hexagonal Ba3SbN (P63/mmc, no. 194), C atom occupying a N lattice site, growth conditions giving the lowest defect formation energy; ML-r2SCAN with HSE06 band edges (remark: further charges may be stable); formation energy with Fermi level at valence band top (charge 0) 1.75 eV